Learned estimates of DFT results for known or invented materials

Formula & Symmetry & Case & Functional & Remark & Result \\
\hline
interface between VB and AlGaN₂(101̄0) & - & - & ML-DFT-r2SCAN & - & interface energy 2.77 J/m^2 \\
BaSn(PO4)2 & C2/m & - & ML-DFT-r2SCAN & - & ε∞ 2.77 \\
crystalline NiN on top of ZrO₂, with 7 O/nm² at the interface & - & - & ML-DFT-r2SCAN & a learned potential made the glass & ideal work of separation with unrelaxed surfaces 2.98 J/m^2 \\
amorphous W19Te61S20 & - & - & ML-r2SCAN with HSE06's shift & a learned potential made the glass; this method failed a lab check & predicted optical band gap (Tauc) 0.93 eV \\
IrV on top of Al₂O₃, with 4.5 O/nm² at the interface & - & - & ML-DFT-r2SCAN & a learned potential made the glass & ideal work of separation with unrelaxed surfaces 2.54 J/m^2 \\
monolayer ZrS2 on ZrSiSe & - & - & ML-r2SCAN+rVV10 with HSE06 band edges & this method failed a lab check & electron Schottky barrier 0.28 eV \\
Ni₂Pt₃ & P1̄, #2 & (100) facet & ML-DFT-r2SCAN & - & work function Φ 5.20 eV \\
SrZn₁₃ & Fm3̄c, #226 & - & ML-DFT-r2SCAN & - & bulk modulus 83 GPa \\
La₅Y₂Sc₃O₁₅ & P1, #1 & - & ML-DFT-r2SCAN & - & bulk modulus 147 GPa \\
Ta17Zn5 & P2/m & (001) surface & an ML model of the study of adsorption in HSE06 (starting from r2SCAN+rVV10's structures) & - & E_ads(H) from HSE06 -0.20 eV \\
La₂IrSn₃ & Cm, #8 & - & ML-DFT-r2SCAN & - & modulus of rigidity (G) 27.4 GPa \\
RbCuUTe₃ & Cmcm, #63 & - & ML-DFT-r2SCAN & - & optical dielectric constant calculated with r2SCAN 7.74 \\